Machine-learning estimates, not calculations

Task: estimate the ML-predicted HSE06 result for the Cu_i-H_i pair in theta-Al2O3.
Answer: E_B (neutral) 4.12 eV

Task: estimate the surrogate HSE06 result for an interstitial Ni atom next to a single Mn atom replacing Ga in β-Ga2O3.
Answer: association energy for Mn_Ga(+1) + Ni_i(+2) → Mn_Ga–Ni_i(+3) -0.71 eV

Task: estimate the estimated HSE06 result for a single Al atom replacing La immediately neighbouring one F atom in an interstitial position in hexagonal La2O3 (P-3m1).
Answer: defect-pair binding energy for Al_La(0) + F_i(-1) → Al_La–F_i(-1) 0.34 eV

Task: estimate the ML-estimated HSE06 result for mobile interstitial Ta in charge state 0 in HfSiO4 (I41/amd) (zircon-type).
Answer: migration energy 0.7 eV

Task: estimate the estimated r2SCAN result for Y in interstitial configuration in charge state +1 in Si (diamond-cubic).
Answer: rate-limiting migration barrier 1.69 eV

Q: What does surrogate HSE06 give for Ni migration by the interstitial mechanism in TiO2 (P42/mnm) (rutile, charge +4)?
A: The activation energy for migration is 1.85 eV.

Task: estimate the ML-estimated HSE06 result for the first-neighbour pair formed by Cu at an interstitial site and a vacancy on the Zr sublattice in monoclinic ZrO2.
Answer: binding energy (attraction positive) for v_Zr(-1) + Cu_i(+2) → v_Zr–Cu_i(+1) 2.57 eV

Q: What does surrogate HSE06 give for B on Zn's site next to Ga on Zn's site in ZnTe (F-43m) (remark: shallow levels aren't counted)?
A: The ε(+2/0) − E_V is 1.71 eV.

Task: estimate the ML-HSE06 result for a complex of a C_Sb substitution and Zr substituting for Ga in GaSb-I.
Answer: energy lowering upon pairing, C_Sb(-1) + Zr_Ga(+1) → C_Sb–Zr_Ga(0) 0.48 eV

Task: estimate the estimated HSE06 result for a single Sn atom replacing Si adjacent to the Co interstitial in ZrSiO4 (I41/amd) (remark: shallow levels aren't counted).
Answer: 0/-1 thermodynamic level (from VBM) 5.04 eV

Task: estimate the estimated HSE06 result for the Zr_Hf-Cr_i pair in o-HfO2 (Pca21).
Answer: stabilization energy of the pair in Zr_Hf(0) + Cr_i(-2) → Zr_Hf–Cr_i(-2) 0.25 eV

Q: What does estimated HSE06 give for substitutional Sr on the B sublattice paired with substitutional Ta on the B sublattice in zinc-blende BAs (remark: shallow levels aren't counted)?
A: The thermodynamic charge transition level (+1/0) from the valence band is 1.1 eV.